Machine-learning estimates, not calculations

Task: estimate the surrogate r2SCAN+rVV10 result for Immm V3B4 (001) on a R-3m Sb (0001) substrate.
Answer: work of separation 2.01 J/m²

Q: What does surrogate r2SCAN+rVV10 give for Fd-3m LaNi2(111) on P63/mcm Sc5Si3(0001)?
A: The work of separation is 2.42 J/m².

Task: estimate the surrogate r2SCAN+rVV10 result for P63/mmc Hf (10-10) on a Pnma Ca2Sn (001) substrate (remark: this method failed a lab check: work of separation).
Answer: work of separation 1.77 J/m²

Q: What does surrogate r2SCAN+rVV10 give for Cmcm Zr3AlN(021) on P4/mbm V3B2(100)?
A: The work of separation is 4.23 J/m².